These calculated values have been blurred a little, so none is exact

Formula & Space group & Case & Theory & Binding energy (positive if they attract) (between neutral defects) [eV] \\
\hline
monoclinic HfO2 & P21/c & Mg on Hf's site next to Sn on Hf's site & approximate DFT-HSE06 & 0.01 \\